Approximate values: calculated results with some random noise added.

Turning to S on O's site in monoclinic HfO2 (P21/c), the approximate hybrid DFT (HSE06) metastable transition level ε(2+/+) measured down from the CBM amounts to 2.57 eV.
Applied to the F–Si complex (FO–SiLa) in hexagonal lanthanum oxide (P-3m1, No. 164), approximate hybrid DFT (HSE06) gives the metastable donor ionization energy (+/0) as 0.80 eV.
Question: For the F–O complex (F_O–O_i) in orthorhombic hafnium oxide (Pca2_1, No. 29) (remark: the host may rearrange around F_O–O_i(+1); the host may rearrange around F_O–O_i(0)), what is the metastable donor ionization energy (+/0) in approximate hybrid DFT (HSE06)? Answer: about 3.60 eV.
With the approximate hybrid DFT (HSE06) functional, the metastable transition level ε(2+/+) measured down from the CBM for the Mg–vacancy complex (MgAl–VAl) in rhombohedral lanthanum aluminate (remark: the host may rearrange around Mg_Al–v_Al(+2)) works out to about 4.36 eV.
For the N–N complex (NO–NO) in hexagonal lanthanum oxide (P-3m1, No. 164) (remark: a level of N_O–N_O may be missing), the metastable transition level ε(2+/+) measured down from the CBM expected from approximate hybrid DFT (HSE06) is about 1.9 eV.
When the P–vacancy complex (PSi–VO) in tetragonal hafnium silicate (I4_1/amd, No. 141) is treated with approximate hybrid DFT (HSE06), the metastable transition level ε(2−/3−) measured down from the CBM is 1.36 eV.
Within the approximate hybrid DFT (HSE06) approximation, the metastable transition level ε(0/−) measured down from the CBM for the Ba–N complex (BaHf–NO) in monoclinic hafnium oxide (remark: Ba_Hf–N_O(0) has rearranged away from the named sites; the host may rearrange around Ba_Hf–N_O(0)) takes the value about 3.79 eV.
[approximate hybrid DFT (HSE06)] The metastable transition level ε(2+/+) measured down from the CBM for the B–F complex (BC–FC) in 4H-silicon carbide is about 2.01 eV.
Entry for the C–Li complex (C_O–Li_i) in monoclinic hafnium oxide (P2_1/c, No. 14) (remark: C_O–Li_i(+5) may not be converged): approximate hybrid DFT (HSE06) metastable transition level ε(6+/5+) measured down from the CBM = about 4.7 eV.
For reference, the approximate hybrid DFT (HSE06) metastable transition level ε(3+/2+) measured down from the CBM for the F–N complex (FO–NO) in cubic yttrium oxide is about 3.73 eV.
At the approximate hybrid DFT (HSE06) level, the metastable transition level ε(2−/3−) measured down from the CBM for the Si–vacancy complex (SiHf–VHf) in orthorhombic hafnium oxide (Pca2_1, No. 29) (remark: the host may rearrange around Si_Hf–v_Hf(-2)) is about 3.88 eV.
Within approximate hybrid DFT (HSE06), the metastable transition level ε(2−/3−) measured down from the CBM for a Ge-on-Al substitution (GeAl) in corundum (alumina) (remark: some electrons of Ge_Al(-3) may be the host's own) comes to about 0.51 eV.
When the As–N complex (AsGe–NO) in rutile germanium dioxide (P4_2/mnm, No. 136) (remark: As_Ge–N_O(+6) may not be converged; the host may rearrange around As_Ge–N_O(+6)) is treated with approximate hybrid DFT (HSE06), the metastable transition level ε(6+/5+) measured down from the CBM is 3.86 eV.
If you need the metastable transition level ε(2+/+) measured down from the CBM for Ga on Cd's site next to a vacancy of Te in zinc-blende CdTe (F-43m), approximate hybrid DFT (HSE06) gives about 1.12 eV.
For N on O's site next to N on O's site in theta-Al2O3 (C2/m), we find the approximate hybrid DFT (HSE06) metastable transition level ε(0/−) measured down from the CBM to be 2.21 eV.
Question: For the C–Ge complex (CSi–GeSi) in β-silicon nitride (P6_3/m, No. 176), what is the metastable transition level ε(2−/3−) measured down from the CBM in approximate hybrid DFT (HSE06)? Answer: about 0.42 eV.
Turning to the S–Y complex (SO–YHf) in monoclinic hafnium oxide (P2_1/c, No. 14) (remark: a level of S_O–Y_Hf may be missing), the approximate hybrid DFT (HSE06) metastable transition level ε(2+/+) measured down from the CBM amounts to about 4.2 eV.
